- VS4(11-1) covered by hexagonal BN(0001): ML-r²SCAN+rVV10 with HSE06 band edges valence offset (film less substrate) -1.2 eV
- Bi2GeTe4(0001) covered by GeS(100): ML-r²SCAN+rVV10 with HSE06 band edges valence offset (film less substrate) 0.1 eV
- R-3m B6O(01-12) on P-3m1 Ba3MgNb2O9(01-11): ML-r²SCAN+rVV10 with HSE06 band edges valence offset (film less substrate) 2.3 eV
- R-3m RbLaS2(0001) on I-42d CuGaS2(110): ML-r²SCAN+rVV10 with HSE06 band edges valence offset (film less substrate) 1.6 eV
- I-42d AgGaS2(101) on R-3m CuInO2(11-20): ML-r²SCAN+rVV10 with HSE06 band edges valence offset (film less substrate) -0.1 eV
- AlN(10-10) covered by SrZrN2(10-14): ML-r²SCAN+rVV10 with HSE06 band edges valence offset (film less substrate) 1.4 eV
- MgMoN2(10-12) covered by PrOBr(001): ML-r²SCAN+rVV10 with HSE06 band edges (remark: 4f levels left out) valence offset (film less substrate) -3.3 eV
- CeO2(110) covered by cubic LaAlO3(110): ML-r²SCAN+rVV10 with HSE06 band edges valence offset (film less substrate) 0.3 eV